Estimates from a network trained on simulations (not simulated directly).

With ML-r²SCAN+rVV10 with HSE06 band edges, we obtain for B1 MgO(100) covered by tetragonal Ba2Nb5O9(001) (remark: this method failed a lab check) a φ_Bn of 3.33 eV. With ML-r2SCAN meta-GGA, we obtain for the (102) Hf1 N3 Nb4 surface (space group I4/mmm, No. 139) an E_vac − E_F of 3.45 eV. With ML-r²SCAN+rVV10, we obtain for SnSb3S3Br5 (space group P-1) a predicted energy gap of 1.89 eV. Calculations on Ag1 Bi1 Ca1 F6 (space group P42nm, No. 102) with ML-r2SCAN meta-GGA (remark: without LO-TO splitting) yield a top zone-centre optical mode of 469 cm⁻¹. With ML-r2SCAN meta-GGA, we obtain for Ni8 Rh1 Te8 (space group Fm-3m, No. 225) a shear modulus G of 36.1 GPa. With ML-r²SCAN+rVV10, we obtain for a single silver impurity atom in Bi (space group R-3m, No. 166) a heat of solution ΔH_sol from the pure element of 1.09 eV. With ML-r2SCAN meta-GGA, we obtain for the interface between Zn3Sc and amorphous ZrO2 (remark: a learned potential made the glass; this method failed a lab check) an effective work function (EWF) of 3.68 eV. With ML-r²SCAN+rVV10, we obtain for Pt(111) in contact with C(111) (diamond type) (remark: this method failed a lab check) an interfacial work of separation of 2.08 J/m^2. Calculations on In1 Sb1 Te4 (space group C2/m, No. 12) with ML-r2SCAN meta-GGA yield a shear modulus G of 11.0 GPa. With ML-r2SCAN meta-GGA, we obtain for one iridium and one silicon atom with their lattice sites swapped in Ca1 Ir2 Si2 (space group P21/c, No. 14) (charge: 0) an E_f (close antisite pair) of 3.37 eV. Calculations on (Nb,Cs)O_x-inserted amorphous SiO2/HfO2 (inserted cations: 75% Nb, 25% Cs) with ML-r2SCAN meta-GGA (remark: a learned potential made the glass; this method failed a lab check; the HfO2 is largely crystalline) yield a ΔVt of -0.782 V. Calculations on the (101) surface of Zr9U3Sn4 (space group P4/mcc) with ML-r2SCAN meta-GGA yield a F adsorption energy (r2SCAN) of -2.94 eV.